At the ML-DFT-r2SCAN level, YLa5O6 (No. 12) shows a lowest plasmon excitation energy of 5.1 eV.
At the ML-DFT-r2SCAN level, InIr4Sc (No. 216) shows a lowest plasmon excitation energy of 15.4 eV.
According to ML-DFT-r2SCAN, In2Zn2Sr (No. 139) has a lowest plasmon excitation energy of 11.2 eV.
According to ML-DFT-r2SCAN, NiAl3Sc4BC (No. 1) has a lowest plasmon excitation energy of 15.3 eV.
At the ML-DFT-r2SCAN level, Ga4MgIr3Y2 (No. 115) shows a lowest plasmon excitation energy of 15.3 eV.
According to ML-DFT-r2SCAN, Rh3Pt2Zn (Cmmm) has a lowest plasmon excitation energy of 21.3 eV.
At the ML-DFT-r2SCAN level, MgDyLaCa (No. 148) shows a lowest plasmon excitation energy of 10.3 eV.
At the ML-DFT-r2SCAN level, Ru2CrSi (P4/mmm) shows a lowest plasmon excitation energy of 21.6 eV.
At the ML-DFT-r2SCAN level, IrSc6Sb2 (No. 189) shows a lowest plasmon excitation energy of 14.9 eV.
According to ML-DFT-r2SCAN, Zr6Sb2Bi (No. 174) has a lowest plasmon excitation energy of 17.0 eV.
According to ML-DFT-r2SCAN, NiCu3S4 (No. 215) has a lowest plasmon excitation energy of 3.2 eV.
At the ML-DFT-r2SCAN level, Rh3ZrSc2 (No. 123) shows a lowest plasmon excitation energy of 11.3 eV.